formula  symmetry  case  method  remark  result
Ba0.5Sr0.5HfO3/NaSbO3 heterojunction, strained to NdScO3 (001)  -  -  an ML model of a dielectric-dependent hybrid + spin-orbit coupling  this method failed a lab check  ΔEc (second layer relative to the first layer) -3.31 eV
CuCdGe2O6  C2/c  -  ML-r²SCAN+U  -  enthalpy of formation -1.57 eV per atom
ZnMn2SiTe4  I-42m  -  ML-r2SCAN meta-GGA  -  static dielectric constant ε0 10.7
TiN(100)/1L Bi2Te3  -  -  ML-r²SCAN+rVV10  -  work of adhesion W_adh for rigid separation 0.65 J/m^2
V3Bi4Te2Pd3S6  Amm2  -  ML-PBEsol + spin-orbit coupling  -  electron-phonon resistivity at 300 K 104 uOhm cm
Ga3NaN  P321  -  ML-r2SCAN meta-GGA  -  estimated band gap Eg 0.00 eV
amorphous 49.2TiO2–25.1GeO2–20.9SiO2–4.7Ta2O5 (mol%)  -  -  ML-r²SCAN+rVV10  a learned potential made the glass  elastic modulus (E) 78 GPa
Re3Cu2NaBr18  R-3  -  ML-r²SCAN+rVV10  -  enthalpy of formation -0.50 eV per atom
HfZr3Ag12H28  Immm  -  ML-r2SCAN meta-GGA  -  hole mass 0.70 m_e
CrSc3K4O8  R-3m  -  ML-r²SCAN+U  -  hole mass 5.6 m_e
SnSe2(0001) [P-3m1] on CaO(100) [Fm-3m]  -  -  ML-r²SCAN+rVV10  this method failed a lab check  W_sep 0.38 J/m^2
(111) Eu2GeWO6 surface  Fm-3m  from the bulk band edges  ML-r²SCAN+U  -  ionization potential 3.42 eV